The following values are all machine-learning estimates of the named functional's results, rather than calculations or measurements. Some random noise has been added.

For reference, the ML-r2SCAN best-site segregation energy (interface minus semiconductor interior) for the Mn_i defect at the interface between Ni2Si and Ge(110) (remark: an idealized interface) is -3.19 eV.
The value we adopt for the ML-r2SCAN interface segregation energy (referenced to the dopant inside the semiconductor, negative if the best interface site attracts it) of an extra Ta atom between lattice sites where Rh meets Si(001) (remark: an idealized interface) is -2.6 eV.
In this work, the energy of segregation (dopant at the optimal interface site minus dopant in the semiconductor) for substitutional Sn at the buried interface of ZrGe2-covered Ge(110) (remark: an idealized interface) at the ML-r2SCAN level is -0.6 eV.
At the ML-r2SCAN level, the segregation energy (negative when the best interface site is more stable than a site inside the semiconductor) for interstitial Ta at the interface that Ge(111) forms with TiGe2 (remark: an idealized interface) is about -3.2 eV.
Turning to Hf2Au on SiGe(110) with a single Ti interstitial at the interface (remark: an idealized interface), the ML-r2SCAN best-site segregation energy amounts to about -3.4 eV.
What does ML-r2SCAN give for the segregation energy (dopant energy at the best interface site minus that inside the semiconductor) of As on a host lattice site at the interface of HfSn on Ge(001) (remark: an idealized interface)? -1.4 eV.
System: Ge on a host lattice site placed at the Rh3Se8-on-Si(001) interface (remark: an idealized interface); functional: ML-r2SCAN; segregation energy per dopant atom: -0.2 eV.
In this work, the interface segregation energy for the H_i defect at the interface that Si(111) forms with Ni2B (relaxed from COD 1511265) (remark: an idealized interface) at the ML-r2SCAN level is -1.1 eV.
We report the ML-r2SCAN segregation energy (final minus initial energy as the dopant leaves the semiconductor interior for the best interface site) for Mg on the Si sublattice at the interface between TiCu and Si(001) (remark: an idealized interface) as -3.00 eV.
For a single Ti interstitial placed at the amorphous Ba0.8La0.2O1.1-on-Si(001) interface (remark: an idealized interface; a learned potential made the glass), we find the ML-r2SCAN interfacial segregation energy to be -0.3 eV.
For substitutional Sb on the Si site at the interface between ScSi and Si(111) (remark: an idealized interface), the ML-r2SCAN bulk-to-interface transfer energy (dopant energy at the best interface site minus that in the semiconductor) is -1.26 eV.
Property: segregation energy (energy change on moving the dopant from inside the semiconductor to its most stable interface site); system: a single Al interstitial sitting between the amorphous Al0.8Y0.2O1.5 film and the Ge(001) surface (remark: an idealized interface; a learned potential made the glass); ML-r2SCAN value: -4.6 eV.
This section concerns Sb at a site normally held by Si where La3In (relaxed from COD 1538828) meets Si(001) (remark: an idealized interface), whose bulk-to-interface transfer energy (dopant energy at the best interface site minus that in the semiconductor) in ML-r2SCAN is about -1.1 eV.
Checked the ML-r2SCAN segregation energy per atom (most stable interface position minus a position inside the semiconductor) for H at an interstitial site placed at the amorphous Al2Ti2O7-on-Si(001) interface (remark: an idealized interface; a learned potential made the glass) and got about -0.55 eV.
